# A fitted model's guesses for real and hypothetical materials

[ML-r2SCAN with HSE06 band edges] calcium zirconate (CaZrO3) (P4/mbm, no. 127), O vacancy, in the growth that favours it most (remark: further charges may be stable): defect formation energy with E_F halfway between the VBM and CBM = -1.66 eV
[ML-r2SCAN with HSE06 band edges] CaMg2As2 (P-3m1), Co on Mg's site, in the growth that favours it most (remark: further charges may be stable): defect formation energy with E_F halfway between the VBM and CBM = 0.74 eV
[ML-r2SCAN with HSE06 band edges] RhTaO4 (C2/m), interstitial H, in the growth that favours it most (remark: further charges may be stable): defect formation energy with E_F halfway between the VBM and CBM = 0.99 eV
[an ML model of the study of a defect (r2SCAN, against HSE06's band edges)] t-hafnia, Na interstitial defect (remark: further charges may be stable): formation energy of the defect with the Fermi level at mid-gap, under growth conditions that favour it = 1.68 eV
[ML-r2SCAN with HSE06 band edges] Ba3Li2Y6CO15 (I41/amd, no. 141), interstitial Y, in the growth that favours it most (remark: further charges may be stable): defect formation energy with E_F halfway between the VBM and CBM = 3.96 eV
[ML-r2SCAN with HSE06 band edges] SrAgAs (Pnma, no. 62), F on the As site, in the growth that favours it most (remark: further charges may be stable): defect formation energy with E_F halfway between the VBM and CBM = 2.17 eV
[an ML model of the study of a defect (r2SCAN+rVV10, against HSE06's band edges)] Sn2O3 (P21/c), interstitial H (remark: further charges may be stable): formation energy of the defect with the Fermi level at mid-gap, under growth conditions that favour it = 0.89 eV
[ML-r2SCAN+rVV10 with HSE06 band edges] HgIn4P4Se (R3m, no. 160), Li on the Hg site, in the growth that favours it most (remark: further charges may be stable): defect formation energy with E_F halfway between the VBM and CBM = 0.81 eV